Properties predicted by machine learning for materials that may not exist:

When Al$_2$O$_3$-La$_2$O$_3$-Sc$_2$O$_3$-SiO$_2$ glass (29.1 mol% SiO$_2$, 18.8 mol% La$_2$O$_3$ and 18.8 mol% Sc$_2$O$_3$, balance Al$_2$O$_3$) is calculated with ML-r2SCAN meta-GGA (remark: a learned potential made the glass), the formation energy is -3.38 eV atom⁻¹.

When B$_{0.8}$Ti$_{0.2}$O$_{1.6}$ glass is calculated with ML-r²SCAN+rVV10 (remark: a learned potential made the glass), the formation energy is -2.69 eV atom⁻¹.

When $\mathrm{Mg_{Sc}}$ in Y$_5$ScN$_6$ (C2/m, #12) is calculated with ML-r²SCAN with HSE06 band edges (remark: further charges may be stable), the acceptor level (0/−) above E$_v$ is 0.00 eV.

We ran ML-HSE06 hybrid DFT on BaMg2Sb2 (P-3m1) and found that its estimated bandgap energy is 1.34 eV.

When amorphous La57Co26Hf17 oxynitride with 38% N is calculated with ML-r²SCAN+rVV10 (remark: a learned potential made the glass), the formation energy is -2.55 eV atom⁻¹.

We ran ML-r2SCAN meta-GGA on the (1 1 6) surface plane of Zn$_2$TmAl (I4/mmm, #139) and found that its WF is 3.77 eV.

When Nb$_4$N$_5$ deposited on InAlAs$_2$(110) is calculated with ML-r²SCAN with HSE06 band edges (remark: this method failed a lab check), the electron barrier height is 0.61 eV.

When TiNi on H-terminated diamond(111) is calculated with ML-r2SCAN meta-GGA, the specific interface energy γ$_i$ is 0.93 J/m².

We ran ML-r2SCAN meta-GGA on La$_{0.93}$Al$_{0.07}$O$_x$N$_y$ glass (N/(N+O) = 0.33) (remark: a learned potential made the glass) and found that its formation energy is -2.43 eV atom⁻¹.

We ran ML-r2SCAN meta-GGA on SrPt$_5$Al$_2$ (Immm, #71) and found that its shear modulus of elasticity is 60 GPa.

We ran ML-r²SCAN and r²SCAN+rVV10 on SrAu$_2$SiSe$_4$ (I222, #23) and found that its electronic contribution to the dielectric constant is 7.06.

We ran ML-r²SCAN+rVV10 with HSE06 band edges on trigonal CaI$_2$(0001) with a cubic PtSn$_2$(110) overlayer (remark: this method failed a lab check) and found that its electron barrier height is 1.66 eV.

We ran ML-r²SCAN+rVV10 on the (0 0 1) surface plane of IrB$_2$ (C2/m, #12) and found that its surface formation energy is 2.01 J/m².

When the (311) surface of La2Ni9In (Cmmm) is calculated with ML-r2SCAN meta-GGA, the surface formation energy is 1.64 J/m².

When the interface of InAsP (25% P) with GaSb on a (001) GaSb substrate is calculated with ML-HSE06+SOC (remark: this method failed a lab check), the band offset VBM(first layer) − VBM(second layer) is -0.61 eV.

We ran ML-r2SCAN meta-GGA on Gd$_4$NiGe$_3$O$_{13}$ (P6$_3$, #173) and found that its hole effective mass is 10.6 m_e.